Values estimated by a neural network.

ML-r2SCAN meta-GGA run on orthorhombic Cu2BeSnTe4 [P212121] finished: maximum harvesting FOM (e31,f)²/(ε_0ε_r) = 0.05 GPa
ML-r²SCAN+rVV10 run on CsBr2F [P4/mmm] finished: valence band DOS mass = 4.6 m_0
ML-r2SCAN meta-GGA run on ZrTa2Sn [Cmcm] finished: Im ε_inter at ħω = 1 eV = 34.1
ML-r2SCAN meta-GGA run on monoclinic Ba3Cu4Ge2 [C2/m] finished: mean imaginary part of the interband dielectric function from 800 to 2500 nm = 24.7
ML-r²SCAN+SOC run on rhombohedral Cs5LuNbIO10 [R-3] finished: conduction band spin splitting parameter αc = 0.0000 eV Å
ML-r²SCAN shifted to the HSE06 gap run on tetragonal FrH3SiO4 [I41/a] finished: real part of the refractive index at 589 nm with the electric field perpendicular to c = 1.57
ML-r2SCAN meta-GGA run on orthorhombic CaTcTeO2F3 [Pnma] finished: vib. free energy (100 K) = 50.0 meV atom⁻¹
ML-r2SCAN meta-GGA run on monoclinic Au8TlAl2 [C2/m] finished: Im ε_inter at ħω = 3 eV = 8.3
ML-r²SCAN+U+rVV10 run on orthorhombic Zn2CdO3 [Cccm] finished: Young's modulus E = 91 GPa
ML-r²SCAN+U+rVV10 run on monoclinic Fe19Te6Pb2I40 [Cm] finished: cell volume per atom = 34.8 A^3/atom
ML-r2SCAN meta-GGA run on cubic Ru15Au4 [I-43d] finished: imaginary part of the dielectric function at 633 nm = 39.4
ML-r2SCAN meta-GGA run on Hf2WSi2 [P4/mbm] finished: Im ε_inter at ħω = 1 eV = 36.9
ML-r²SCAN+SOC run on Fr2CsRbHg2O4 [Pbam] finished: valence-band spin splitting = 0.00 meV
ML-r²SCAN+rVV10 and r²SCAN run on BeCdI4 [P63mc] finished: total intensity of the IR-active modes = 1156 km/mol
ML-r2SCAN meta-GGA run on monoclinic Al2Ni3Ga2 [C2/m] finished: reflectivity at 650 nm = 52.3 %
ML-r2SCAN meta-GGA run on Ba3CaNb4Ge12 [Pmmn] finished: magnetization M = 0.000 Bohr magnetons per atom